Surrogate-model predictions

B migration by the interstitial mechanism in ZrO2 (P21/c) (monoclinic, charge +1) was studied in estimated r2SCAN meta-GGA, where its migration barrier equals 1.24 eV. Iron diffusing interstitially in 4H-carborundum (P63mc) (q=+3) was studied in estimated HSE06 hybrid DFT, where its migration barrier equals 2.87 eV. V_Be-mediated Fe_Be diffusion in wurtzite beryllium monoxide (P63mc) (q=0) was studied in ML-predicted HSE06 hybrid DFT, where its migration barrier equals 2.53 eV. Iron diffusing interstitially in monoclinic hafnium(IV) oxide (P21/c) (q=+3) was studied in ML-HSE06 hybrid DFT, where its migration barrier equals 3.09 eV. Within ML-estimated r2SCAN meta-GGA, Re migration by the interstitial mechanism in TiO2 (I41/amd) (anatase, charge +1) is found to have a migration barrier of 1.84 eV.